Estimated by a model fitted to DFT

4H-SiC [P63mc], substitutional Ge on the Si site in the first coordination shell of a single Ga atom replacing C
functional: ML-predicted HSE06
remark: shallow levels aren't counted
thermodynamic charge transition level (0/-1) from the valence band: 1.29 eV